Estimated by a model fitted to DFT

P-3m1 Sb2Te(0001) on Fm-3m HfN(100) by ML-estimated r2SCAN+rVV10 -> work of separation 1.1 J/m²
ruthenium(101̄1) on calcium metaantimonate (112̄0) by ML-estimated r2SCAN+rVV10 (remark: this method failed a lab check: work of separation) -> work of separation 2.8 J/m²
lithium orthoniobate (100) on lithium chloride (100) by ML-estimated r2SCAN+rVV10 -> work of separation 0.4 J/m²
vanadium(100) on titanium monoboride (001) by ML-estimated r2SCAN+rVV10 -> work of separation 6.8 J/m²
I-42d CdSnP2(110) on Fm-3m Li2S(110) by ML-estimated r2SCAN+rVV10 -> work of separation 1.1 J/m²
In(101) on YAlO3(010) (orthorhombic perovskite structure) by ML-estimated r2SCAN+rVV10 (remark: this method failed a lab check: a work of adhesion's change between two substrates) -> work of separation 1.4 J/m²
yttrium monoselenide (100) on iridium monosilicide (101) by ML-estimated r2SCAN+rVV10 -> work of separation 2.4 J/m²
Fd-3m Bi2Ru2O7(111) on Im-3m K(100) by ML-estimated r2SCAN+rVV10 -> work of separation 1.8 J/m²
thorium(111) on Ba₂ZnN₂(001) by ML-estimated r2SCAN+rVV10 (remark: this method failed a lab check: work of separation) -> work of separation 1.5 J/m²
PtSb(101̄0) on beryllium(101̄1) by ML-estimated r2SCAN+rVV10 -> work of separation 2.1 J/m²
Pmc21 AlGaN2(110) [wurtzite (10-10)] on C2/m MgV2O6(001) by ML-estimated r2SCAN+rVV10 -> work of separation 1.4 J/m²
niobium monoxide (100) on Sr₃As₄(110) by ML-estimated r2SCAN+rVV10 (remark: this method failed a lab check: work of separation) -> work of separation 1.9 J/m²
Pm-3m NiAl(110) on R-3m NaInSe2(10-11) by ML-estimated r2SCAN+rVV10 (remark: this method failed a lab check: work of separation) -> work of separation 0.6 J/m²
LuMg(100) on gadolinium titanate (100) by ML-estimated r2SCAN+rVV10 (remark: this method failed a lab check: work of separation) -> work of separation 2.5 J/m²
VIr₃(100) on zinc oxide (112̄0) by ML-estimated r2SCAN+rVV10 (remark: this method failed a lab check: work of separation) -> work of separation 3.2 J/m²
P42/mnm TaO2(101) on I4/mcm TiSb2(110) by ML-estimated r2SCAN+rVV10 -> work of separation 1.6 J/m²
P-6m2 LiPd(10-10) on Pm-3m YPt3(110) by ML-estimated r2SCAN+rVV10 -> work of separation 3.7 J/m²
Cu₂ZnSiTe₄(103) on copper cadmium germanium selenide (103) by ML-estimated r2SCAN+rVV10 -> work of separation 1.3 J/m²
LiTl(100) on cadmium telluride (110) by ML-estimated r2SCAN+rVV10 (remark: this method failed a lab check: work of separation) -> work of separation 0.9 J/m²
I4/mmm Ba2HfS4(110) on F-43m BN(110) by ML-estimated r2SCAN+rVV10 -> work of separation 0.6 J/m²
R-3m PtCoO2(0001) on Pm-3m LaCd(111) by ML-estimated r2SCAN+rVV10 -> work of separation 4.6 J/m²
dititanium oxide (0001) on copper(100) by ML-estimated r2SCAN+rVV10 -> work of separation 4.2 J/m²
chromia(011̄2) on zinc germanium nitride (010) by ML-estimated r2SCAN+rVV10 -> work of separation 3 J/m²
LuIr₂(110) on Gd₃GaO₆(110) by ML-estimated r2SCAN+rVV10 (remark: this method failed a lab check: work of separation) -> work of separation 2.1 J/m²